# A fitted model's guesses for materials that may not exist

| Compound | Functional | Energy per unit interface area [J/m2] |
|---|---|---|
| Hf5Sn3/ZnS (110) Schottky junction | ML-r2SCAN | -0.14 |